| Formula | Symmetry | System | Method | Remark | Result |
|---|---|---|---|---|---|
| 1L GaS supported on CoSi2(110) | - | - | ML-r2SCAN+rVV10 with HSE06 band edges | this method failed a lab check | Schottky barrier Φ_n 0.76 eV |
| AlSb3O6 | Cc | - | ML-r2SCANh | - | static dielectric constant 13.2 |
| Fe7AgRh4N4 | P-6 | - | ML-r2SCAN, quasi-harmonic to first order | - | mean linear thermal expansion coefficient at 300 K from r2SCAN 10.5 ×10⁻⁶ K⁻¹ |
| Ca3GeS4 | Pmm2 | V(Ca) migration, ion charge: 2, path: the easiest | ML-r2SCAN+rVV10 on a learned potential's paths | - | barrier height for migration 1.27 eV |
| Ta2Ga3As | R-3 | (0001) surface | ML-r²SCAN | - | workfunction 4.49 eV |
| InI | P63/mmc | neutral In vacancy, In-rich | ML-r2SCAN+rVV10 | - | E_form 0.41 eV |
| N8H10Se3 | P-1 | - | ML-r2SCAN+rVV10 | - | predicted bandgap energy 1.75 eV |
| CsInSi4Se10 | I-4 | - | ML-r2SCAN+rVV10 | - | bulk modulus B 12.9 GPa |
| Y2MgRu | P4/mmm | (113) surface | ML-r²SCAN | - | DFT-r2SCAN adsorption energy of atomic hydrogen -1.05 eV |
| C12H11N3O3 | P-1 | - | ML-r²SCAN | - | ε_∞ (r2SCAN) 3.12 |
| Sr2Th2C3 (strontium thorium carbide) | I213 | - | ML-r²SCAN | - | predicted bandgap energy 0.64 eV |
| MoB/AlGaSb2(001) interface | - | - | ML-r²SCAN | - | specific interfacial energy 1.53 J/m² |
| Hf3TiO8 (hafnium titanium oxide) | P-1 | substitutional Mn impurity at the Hf site (MnHf) | ML-r2SCAN with HSE06 band edges | further charges may be stable | acceptor ionization energy (−/0) 2.29 eV |
| K2GeSi6O15 | P-1 | temperature: 300 | ML-r²SCAN | - | average lattice thermal conductivity κ_L at 300 K without isotope scattering (Boltzmann transport equation, r2SCAN) 1.75 W/m-K |
| ZrTaPt2Ir2Al2 | P-4m2 | - | ML-r²SCAN | - | Drude plasma frequency 4.30 eV |
| Sn2SiTe6 | C2/c | - | ML-G0W0 with spin-orbit coupling | - | predicted bandgap energy 1.11 eV |